Estimates, from a fitted model

For each compound: ML-estimated incompressibility [GPa]; ML-estimated Debye temperature θ_D [K]
Y3C2O4 128 414
PdBr (Fm-3m, cubic) 39.6 164
Cs2SeBr6 14.1 125
As2Rh3 (Pnma) 182 302
Be4Ge2H2O9 78 627
YbNi2Ga2 (I4/mmm, tetragonal) 103 249
Zn0.9Mn0.1Se 64 256
BaSm2Cu2S6 62 281